Machine-learning estimates for materials that may not exist:

* monoclinic BaAcAgS3 (#11): ML-r2SCAN+rVV10 hole effective mass 1.33 m₀
* hexagonal SrTa4O11 (#182): ML-DFT (r2SCAN) hole effective mass 3.6 m₀
* monoclinic Li2Cu3(SeO3)4·4H2O (#14): ML-DFT (r2SCAN) hole effective mass 17.8 m₀
* BaCr2Te4 (Pmmn): ML-DFT (r2SCAN) hole effective mass 0.71 m₀